Rough figures, taken from calculations and perturbed at random

{"compound": "monoclinic HfO2", "system": "Ta_Hf-Y_Hf pair", "method": "approximate HSE06", "position of the +1/0 level above the VBM [eV]": 0.34}
{"compound": "quartz (SiO2)", "space_group": "P3221", "system": "interstitial H atom in the first coordination shell of P at a site normally held by Si", "method": "approximate HSE06", "complex binding energy with E_F at mid-gap [eV]": -0.62}
{"compound": "diamond cubic Si", "space_group": "Fd-3m", "system": "substitutional Pt on the Si site and the Li interstitial on neighbouring sites", "method": "approximate HSE06", "complex binding energy, Pt_Si(-1) + Li_i(+1) + e⁻ → Pt_Si–Li_i(-1) [eV]": 0.9}
{"compound": "beta-Ga2O3", "space_group": "C2/m", "system": "nearest-neighbor pair of calcium at a gallium site and carbon at an oxygen site", "method": "approximate HSE06", "remark": "the host may rearrange around C_O–Ca_Ga(+3); C_O–Ca_Ga(+3) may not be converged", "binding energy (positive if they attract) (C_O(+4) + Ca_Ga(-1) → C_O–Ca_Ga(+3)) [eV]": 1.38}
{"compound": "θ-Al2O3", "system": "N on O's site next to interstitial H", "method": "approximate HSE06", "neutral-state association energy [eV]": 4.87}
{"compound": "InGaZnO4", "space_group": "P2/m", "system": "substitutional N on the O sublattice paired with a Ga vacancy, an ordered alloy", "method": "approximate HSE06", "remark": "the host may rearrange around N_O–v_Ga(0)", "energy of the 0/-3 transition below the conduction band bottom [eV]": 0.35}
{"compound": "w-AlN", "system": "Mg substituting for Al next to C occupying one N site", "method": "approximate HSE06", "remark": "C_N–Mg_Al(+5) can rearrange into a lower defect; C_N–Mg_Al(+5) may not be converged; C_N–Mg_Al(+4) can rearrange into a lower defect; C_N–Mg_Al(+4) may not be converged", "transition level below conduction band (+5/+4) [eV]": 5.11}
{"compound": "monoclinic ZrO2", "space_group": "P21/c", "system": "Y substituting for Zr beside a Si atom occupying a Zr site", "method": "approximate HSE06", "depth of the 0/-1 level below the CBM [eV]": 4.09}
{"compound": "hexagonal GaN", "system": "complex of Mg at a site normally held by Ga and the Ga vacancy at nearest-neighbour separation", "method": "approximate HSE06", "remark": "the host may rearrange around Mg_Ga–v_Ga(+1); Mg_Ga–v_Ga can rearrange into a lower defect", "binding energy (positive if they attract) (Mg_Ga(0) + v_Ga(+1) → Mg_Ga–v_Ga(+1)) [eV]": 1.96}
{"compound": "orthorhombic YF3", "system": "+2 state of interstitial Pt atoms", "method": "approximate r2SCAN", "activation energy for migration (along [0 1 0]) [eV]": 1.52}
{"compound": "BN", "space_group": "P63/mmc", "system": "interstitial Zn diffusion, hexagonal, charge 0", "method": "approximate r2SCAN", "kinetic barrier to long-range diffusion (within the (0 0 1) plane) [eV]": 0.44}
{"compound": "4H-SiC", "space_group": "P63mc", "system": "nearest-neighbour configuration of a single S atom replacing C and the As-on-Si substitution", "method": "approximate HSE06", "fixed-charge binding energy (q = +2) [eV]": -0.32}
{"compound": "bixbyite In2O3", "space_group": "Ia-3", "system": "nearest-neighbour configuration of Zr at a site normally held by In and C at a site normally held by O", "method": "approximate HSE06", "remark": "C_O–Zr_In(+7) may not be converged; the host may rearrange around C_O–Zr_In(+5); C_O–Zr_In(+5) may not be converged", "transition level above valence band (+7/+5) [eV]": 0.73}
{"compound": "rhombohedral YOF", "system": "interstitial N with charge -3", "method": "approximate r2SCAN", "remark": "In r2SCAN a form with the displaced host atom further from the guest, or the host further rearranged, lies up to 0.5 eV below the lowest compact form; In r2SCAN the search met a form with two or more host atoms on other elements' sites, 1.3 eV under the path's top", "hopping barrier for long-range diffusion (within the (0 0 1) plane) [eV]": 1.62}